Calculated results with some random noise added

When the F-on-O substitution and the N_O substitutional defect side by side in cubic Y2O3 [Ia-3] is calculated with approximate HSE06, the binding energy (attraction positive) for F_O(-1) + N_O(-1) → F_O–N_O(-2) is -0.12 eV.
When the N_i-N_i pair in wurtzite GaN is calculated with approximate HSE06, the binding energy for E_F pinned at mid-gap is 1.78 eV.
We ran approximate r2SCAN on the Sn interstitial, q = +2 in diamond (remark: r2SCAN's barrier changed by -0.55 eV from the smaller supercell to the larger, so it may not be converged in the cell's size; In r2SCAN a form with the displaced host atom further from the guest, or the host further rearranged, lies up to 0.5 eV below the lowest compact form) and found that its kinetic barrier to long-range diffusion (in all three dimensions) is 4.49 eV.
We ran approximate HSE06 on the nearest-neighbour configuration of S substituting for O and Na on the Zn sublattice in wurtzite ZnO [P63mc] (remark: a level of Na_Zn may be missing; the host may rearrange around S_O(+2)) and found that its binding energy of the pair in charge state +3 is 2.86 eV.
When a nearest-neighbor pair of O at a C site and Mg substituting for Si in 4H-SiC is calculated with approximate HSE06, the transition level above valence band (+1/0) is 0.57 eV.
When one Cl atom in place of a host O atom next to a single In atom replacing Ga in β-Ga2O3 [C2/m] is calculated with approximate HSE06, the binding energy associated with Cl_O(+1) + In_Ga(0) → Cl_O–In_Ga(+1) is -0.12 eV.
We ran approximate HSE06 on a single Sc atom replacing Al paired with Be substituting for Al at nearest-neighbour distance in wurtzite AlN and found that its neutral binding energy is 0.49 eV.
When an extra H atom between lattice sites in the first coordination shell of Nb at a site normally held by Hf in m-HfO2 is calculated with approximate HSE06, the fixed-charge binding energy (q = +2) is 0.28 eV.
We ran approximate HSE06 on Sn atom at an interstitial site carrying total charge +4 in MgO (rock-salt) and found that its diffusion barrier (in all three dimensions) is 3.34 eV.
We ran approximate HSE06 on the Hf_Al-H_i pair in alpha-Al2O3 [R-3c] and found that its binding energy, neutral complex from neutral partners is 3.75 eV.
We ran approximate HSE06 on Si on Zr's site next to Y on Zr's site in monoclinic ZrO2 [P21/c] and found that its binding energy for all-neutral constituents is -0.02 eV.
We ran approximate HSE06 on P in place of one Te atom paired with a Cd vacancy in zinc-blende CdTe (remark: the host may rearrange around P_Te–v_Cd(-1); P_Te–v_Cd can rearrange into a lower defect) and found that its charge transition level (-1/-2) below the conduction band minimum is 0.68 eV.
We ran approximate HSE06 on In at a Ge site paired with the Ge vacancy in alpha-Ge and found that its charge-neutral pair binding energy is 1.48 eV.
We ran approximate HSE06 on Y substituting for Zr adjacent to C at a site normally held by O in HfZrO4 [Pc] (an ordered alloy) (remark: the host may rearrange around C_O–Y_Zr(+3)) and found that its transition level above valence band (+3/+2) is 2.98 eV.
We ran approximate HSE06 on a complex of a Cl_S substitution and a H_i interstitial in 2H-MoS2 [P63/mmc] and found that its transition level above valence band (+2/0) is 0.45 eV.
We ran approximate HSE06 on N on the O sublattice immediately neighbouring a single N atom replacing O in α-quartz SiO2 [P3221] and found that its binding energy for E_F pinned at the conduction band's bottom is -0.79 eV.